| crystal | symmetry | theory | V_d |
|---|---|---|---|
| C6H10N3O11P2Dy | #15 | ML-r²SCAN+rVV10 shifted to the HSE06 gap | 42.7 |